Estimates, from a fitted model

# ML-estimated band-gap energy [eV]; ML-estimated shear modulus [GPa]
cesium barium lithium sulfide CsBa2Li3S5: 2.96 21
LiNb0.81Ta0.19O3 (space group R3c): 3.89 65
RbS4AsSn: 2.15 10
In0.94Ga0.06P: 1.44 34
bismuth silver oxide Bi2AgO5: 1.28 27
La3ScFe2Cu2O11: 1.44 67
GeSbTe3: 0.43 15
Li2Ge0.92Sn0.08PbS4: 2.39 20
potassium vanadium tungsten oxide K2V2WO9: 2.35 23
Cs2Sn3(BiS5)2: 1.83 15
potassium yttrium selenide KYSe2: 3.27 25
Ho1.92Sc0.08HfS5: 1.48 47
SrLiAl2H9: 4.27 22
Ba6Ge6Se24H12: 2.43 13
TeSe0.5O1.5: 2.74 18
La0.72Lu0.28As: 0.36 44